Machine-learning estimates, not calculations

| crystal | symmetry | system | method | result |
|---|---|---|---|---|
| 4H-SiC | - | Cl at a site normally held by C in the first coordination shell of Sc at a site normally held by Si | estimated HSE06 | fixed-charge binding energy (q = +2) 2.28 eV |
| HfO2 | Pca21 | Lu on Hf's site next to Sn on Hf's site | ML-predicted HSE06 | neutral-state association energy 0.14 eV |